# Estimates from a network trained on simulations for possibly hypothetical materials (not simulated directly)

[ML-r²SCAN] CaAl4Zn2W3N12 in P2/c: ε_∞ = 5.33
[ML-r²SCAN] Sr4P2BrClO8 in Pc: bulk modulus B_0 = 58 GPa